Estimates for ideal, clean interfaces

Within ML-r2SCAN+rVV10, hexagonal scandium monotelluride (10-11) deposited on bcc vanadium (100) is found to have an interface separation energy of 2.7 J/m².
Within ML-r2SCAN+rVV10, fcc actinium (110) deposited on spinel zinc thioaluminate (110) (remark: this method failed a lab check: work of separation) is found to have an interface separation energy of 1.8 J/m².
Within ML-r2SCAN+rVV10, fcc palladium (111) deposited on spinel zinc thioaluminate (110) (remark: this method failed a lab check: work of separation) is found to have an interface separation energy of 1.6 J/m².
Within ML-r2SCAN+rVV10, cubic Nb3Pt (111) deposited on trigonal titanium ditelluride (0001) is found to have an interface separation energy of 2.4 J/m².
Within ML-r2SCAN+rVV10, I4/mmm Pt2Si(101) on P63/mmc Er(10-11) is found to have an interface separation energy of 4 J/m².
iron (110) bonded to Nb-terminated Nb2AlC (0001) was studied in ML-r2SCAN+rVV10 (remark: this method has passed no lab check, and failed one on pairs that react), where its work of interfacial separation per unit area equals 5.1 J/m².
Within ML-r2SCAN+rVV10, I4/mcm Ta2Si(101) on I41md TaAs(001) is found to have an interface separation energy of 4.8 J/m².
tetragonal tin (100) deposited on hexagonal Ba4Ta2O9 (10-10) was studied in ML-r2SCAN+rVV10 (remark: this method failed a lab check: work of separation), where its interface separation energy equals 0.5 J/m².
Within ML-r2SCAN+rVV10, hexagonal tungsten mononitride (10-10) deposited on orthorhombic magnesium orthosilicate (100) (remark: this method failed a lab check: work of separation) is found to have an interface separation energy of 0.9 J/m².
Within ML-r2SCAN+rVV10, tetragonal tantalum tetratelluride (100) deposited on monoclinic scandium niobate (11-1) (remark: this method failed a lab check: work of separation) is found to have an interface separation energy of 0.4 J/m².
trigonal beryllium fluoride (10-11) deposited on monoclinic NdCuS2 (001) was studied in ML-r2SCAN+rVV10, where its interface separation energy equals 0.8 J/m².
Within ML-r2SCAN+rVV10, cubic Co2MnSi (110) deposited on fluorite-type praseodymium dihydride (110) is found to have an interface separation energy of 2.5 J/m².
Within ML-r2SCAN+rVV10, tetragonal zirconium silicon sulfide (001) deposited on orthorhombic dicobalt silicide (101) is found to have an interface separation energy of 2 J/m².
hafnium (0001) bonded to V-terminated vanadium aluminum carbide (0001) was studied in ML-r2SCAN+rVV10 (remark: this method has passed no lab check, and failed one on pairs that react), where its work of interfacial separation per unit area equals 4.5 J/m².
cubic barium magnesium tungstate (100) deposited on trigonal titanium disulfide (0001) was studied in ML-r2SCAN+rVV10, where its interface separation energy equals 0.6 J/m².
Within ML-r2SCAN+rVV10, Fm-3m HfN(100) on P21/c Ag2SiS3(001) (remark: this method failed a lab check: work of separation) is found to have an interface separation energy of 1.2 J/m².